Formula, Space group, Functional, θ_Debye [K]
CaSnP2O8, I-4m2, ML-r²SCAN, 592
Rh2AuAgO4, "P-6m2, hexagonal", ML-r²SCAN, 309
Sn4Fe9Y2Pr3B4, "Pmm2, orthorhombic", ML-r²SCAN, 352
MoHoO4Br, "P-1, triclinic", ML-r²SCAN, 275